Surrogate-model predictions

Compound  Space group  System  Theory  Remark  Result
alpha-Al2O3  R-3c  Li on Al's site next to interstitial Li  ML-predicted HSE06  shallow levels aren't counted  (-1/0) acceptor level below the conduction band 7.07 eV
HfSiO4 (hafnium silicate)  I41/amd, #141  Y–F complex (Y_Hf–F_O)  estimated HSE06  -  E_bind (positive means attraction) for F_O′ + Y_Hf′ → (F_O–Y_Hf)′′ -0.22 eV
beta-Ga2O3  C2/m  In on Ga's site next to Li on Ga's site  ML-HSE06  -  E_bind (positive means attraction) for In_Ga^× + Li_Ga^× → (In_Ga–Li_Ga)^× 0.08 eV
ZB indium phosphide  -  Co–Cl complex (Co_i–Cl_P)  ML-predicted HSE06  -  E_bind (positive means attraction) for Fermi energy at mid-gap -0.59 eV